At the ML-r2SCAN level, Al and Zn on each other's sites in Zn4Al6O12Te [I-43m] (charge: 0) shows an energy to exchange two nearby atoms of 1.47 eV. At the ML-r2SCAN level, a pair of Eu_Pd and Pd_Eu antisite defects in MgPdEu [P6₃/mmc, No. 194] (charge: 0) shows an energy to exchange two nearby atoms of 2.86 eV.